Machine-learning estimates for known or invented materials (not first-principles results)

Ba7CoMo8Ga24 in P1 by ML-HSE => E_form -0.28 eV per atom
KSmPt2 in P4/mmm, (001)-oriented surface by ML-r²SCAN => workfunction 1.38 eV
single-layer ZrNCl on an Ag(111) electrode by ML-r²SCAN+rVV10 => work of adhesion W_adh for rigid separation 0.42 J/m2
crystalline Os3HfN4 on amorphous HfO2 by ML-r²SCAN (remark: a learned potential made the glass) => work of adhesion Wad for rigid separation 1.71 J/m2
bilayer Sb2TeS2 by ML-r²SCAN+rVV10 (remark: this method failed a lab check) => separation energy per unit area 0.298 J/m2
β-Ga2O3–β-Al0.25Ga1.75O3 heterointerface, (001) orientation, at the in-plane lattice constant of β-In0.25Ga1.75O3 by an ML model of a dielectric-dependent hybrid + SOC (remark: this method failed a lab check) => Ev(β-Ga2O3) - Ev(β-Al0.25Ga1.75O3) 0.00 eV
Hf9W4O3 in P63/mmc, W and Hf on each other's sites, charge: 0 by ML-r²SCAN => ΔE for site exchange of a nearby atom pair 2.68 eV
amorphous Al40Mg39Si11Ti10 oxide by an ML model of a learned potential => mass density ρm 2.91 g/cm³
PdTi4Ca8 in Pmmm by ML-r²SCAN => bulk modulus B 30.4 GPa
amorphous Ge23Se38Te39 by ML-r²SCAN+D3 (remark: a learned potential made the glass) => energy of formation (E_form) -0.04 eV per atom
Cs2SrP2O6 in R-3m by ML-r²SCAN => bulk modulus B 59 GPa
BaTi0.5Ge0.5O3–AgTaO3 heterointerface, (001) orientation, at the in-plane lattice constant of PbHf0.75Ti0.25O3 by an ML model of a dielectric-dependent hybrid + SOC (remark: this method failed a lab check) => Ev(BaTi0.5Ge0.5O3) - Ev(AgTaO3) -0.36 eV
non-crystalline La17.4Si13Sr6.5Y3.6O50.6N8.9 by ML-r²SCAN (remark: a learned potential made the glass) => energy of formation (E_form) -3.11 eV per atom
Rh5Ta5Ge6 in Cm, (010)-oriented surface by ML-RPBE => Ead of O using RPBE -1.65 eV
Mg(NH3)2B6O10N2H6 in Fdd2 by ML-r²SCAN+rVV10 => hole effective mass mp* 6.2 mₑ
NaGeS2 in P-1 by ML-rev-vdW-DF2 => E_form -0.75 eV per atom